Output of a DFT surrogate for known or invented materials:

- Na3CoO2 (space group P42/mnm), at 300 K: ML-r2SCAN+rVV10 heat-capacity-weighted mean anharmonic linewidth relative to frequency (%) 4.5
- GdDy2V3O12 (space group P-1), at 300 K: ML-r2SCAN ρc_v 2.4 MJ/(m³ K)